Machine-learning estimates, not calculations

Q: What does ML-predicted r²SCAN+rVV10 give for antifluorite sodium oxide (110) with a cubic ErAuSn(110) overlayer?
A: The work of separation is 1.61 J/m².

Task: estimate the ML-predicted r²SCAN+rVV10 result for P4/mmm CuAu(101) on C2/c BiO2(100) (remark: this method failed a lab check: work of separation).
Answer: work of separation 0.68 J/m²

Q: What does ML-predicted r²SCAN+rVV10 give for delafossite PtCoO2(0001) with a C15 YNi2(110) overlayer?
A: The work of separation is 5.74 J/m².

Q: What does ML-predicted r²SCAN+rVV10 give for cubic rubidium chloride (110) with a cubic zirconium oxysulfide (110) overlayer?
A: The work of separation is 0.51 J/m².

Q: What does ML-predicted r²SCAN+rVV10 give for cubic strontium chloride (111) with a tetragonal copper dialuminide (110) overlayer (remark: this method failed a lab check: work of separation)?
A: The work of separation is 0.41 J/m².

Task: estimate the ML-predicted r²SCAN+rVV10 result for bcc tungsten(111) with a delafossite PtCoO2(0001) overlayer.
Answer: work of separation 6.55 J/m²

Task: estimate the ML-predicted r²SCAN+rVV10 result for rock-salt protactinium nitride (111) with a CsCl-type HoHg(100) overlayer.
Answer: work of separation 3.04 J/m²

Task: estimate the ML-predicted r²SCAN+rVV10 result for orthorhombic dimolybdenum carbide (111) with a cubic V3Sn(100) overlayer.
Answer: work of separation 4.58 J/m²